Values estimated by a neural network for materials that may not exist

Crystal & Symmetry & Case & Method & Work function [eV] \\
\hline
Nb$_{2}$WInB$_{3}$ & Cmcm, #63 & (112) facet & ML-r²SCAN & 4.27 \\
Ca$_{3}$Ni$_{2}$Si$_{4}$ & C2/m, #12 & (20$\bar{1}$) facet & ML-r²SCAN & 2.84 \\